Machine-learning estimates, not calculations

silicon, Co_i defect next to the Si vacancy | surrogate HSE06 | binding energy in the neutral charge state 2.11 eV
zinc-blende CdTe, Ag on Cd's site next to S on Te's site | ML-estimated HSE06 | charge-conserving binding energy for Ag_Cd(-1) + S_Te(0) → Ag_Cd–S_Te(-1) 0.14 eV
4H-SiC, one Co atom in place of a host Si atom in the first coordination shell of As substituting for Si | surrogate HSE06 | binding energy (positive if they attract) (Fermi level at the valence band's top) -0.39 eV
TiO2, Te on interstitial sites in charge state +4, anatase | surrogate HSE06 | migration barrier 1.72 eV
bulk 2H-MoS2, F_i defect adjacent to O at an interstitial site | surrogate HSE06 | defect-pair binding energy for F_i(-1) + O_i(0) → F_i–O_i(-1) 0.26 eV
wurtzite GaN, extra Li atom between lattice sites and Ge at a site normally held by Ga side by side | ML-HSE06 | pair binding energy at total charge 0 -0.47 eV
zinc-blende ZnS (F-43m), one H atom in an interstitial position adjacent to a single As atom replacing Zn | ML-estimated HSE06 (remark: shallow levels aren't counted) | depth of the +2/0 level below the CBM 2.06 eV
HfO2, Cr in interstitial configuration, q = +1, polar orthorhombic | ML-r2SCAN | hopping barrier for long-range diffusion 2.63 eV
zinc-blende InP, nearest-neighbor pair of a Fe atom at an interstitial site and W on the In site | ML-estimated HSE06 (remark: shallow levels aren't counted) | E(+1/0) − E_VBM 1.2 eV
wurtzite ZnO, Mo_Zn-Na_Zn complex | ML-HSE06 (remark: shallow levels aren't counted) | thermodynamic +2/+1 level above the valence band 1.28 eV
litharge-type SnO, Sc on interstitial sites, q = +3 | ML-r2SCAN | migration barrier 0.94 eV
zinc-blende GaAs, Sn_Ga-Cu_i complex | ML-HSE06 (remark: shallow levels aren't counted) | (+2/0) level measured from the valence band maximum 0.96 eV